Surrogate-model predictions

Compound; Theory; Remark; Result
Sc5Ge3 (10-10) [P63/mcm]/CuAl2 (101) [I4/mcm] interface; ML-r2SCAN+rVV10; -; ideal work of separation (W_sep) 2.8 J/m2
CaCd2As2 (0001) [P-3m1]/AlP (111)A [F-43m] interface; ML-r2SCAN+rVV10; -; ideal work of separation (W_sep) 0.9 J/m2
Cmc21 Zn2PN3(100) on R-3c Fe2O3(01-12); ML-r2SCAN+rVV10; -; ideal work of separation (W_sep) 2.4 J/m2
ZrB2 (10-11) [P6/mmm]/SmRh (100) [Pm-3m] interface; ML-r2SCAN+rVV10; -; ideal work of separation (W_sep) 4.2 J/m2
NdMg2 (111) [Fd-3m]/SrPd5 (0001) [P6/mmm] interface; ML-r2SCAN+rVV10; -; ideal work of separation (W_sep) 3.8 J/m2
Pt (111)/Co2Si-structured Ni2Si (210) interface; ML-r2SCAN+rVV10; this method has passed no lab check, and failed one on pairs that react; separation work 4.2 J/m2
I-42m Cu2CdSnS4(001) on P4/nmm CaHI(001); ML-r2SCAN+rVV10; -; ideal work of separation (W_sep) 0.3 J/m2
PtSb (10-11) [P63/mmc]/Pd13Te3 (100) [Fd-3m] interface; ML-r2SCAN+rVV10; -; ideal work of separation (W_sep) 2.6 J/m2
P4/nmm LaCuOS(001) on P-3m1 SrMg2Sb2(0001); ML-r2SCAN+rVV10; -; ideal work of separation (W_sep) 1.3 J/m2
LaPb3 (110) [Pm-3m]/OsSi (110) [P213] interface; ML-r2SCAN+rVV10; this method failed a lab check: work of separation; ideal work of separation (W_sep) 2.7 J/m2
Ti5Se4 (110) [I4/m]/AgInS2 (110) [I-42d] interface; ML-r2SCAN+rVV10; this method failed a lab check: work of separation; ideal work of separation (W_sep) 1 J/m2
YPt2 (111) [Fd-3m]/NbSi2 (0001) [P6222] interface; ML-r2SCAN+rVV10; -; ideal work of separation (W_sep) 3.9 J/m2
CuSbS2 (001) [Pnma]/AlN (0001)B [P63mc] interface; ML-r2SCAN+rVV10; -; ideal work of separation (W_sep) 1.6 J/m2
MnPd (001) [P4/mmm]/Sr3P4 (100) [Fdd2] interface; ML-r2SCAN+rVV10; this method failed a lab check: work of separation; ideal work of separation (W_sep) 2.3 J/m2
PbF2 (110) [Fm-3m]/CdTe (110) [F-43m] interface; ML-r2SCAN+rVV10; -; ideal work of separation (W_sep) 0.2 J/m2
Li2Te (110) [Fm-3m]/Lu2WO6 (001) [P2/c] interface; ML-r2SCAN+rVV10; -; ideal work of separation (W_sep) 0.8 J/m2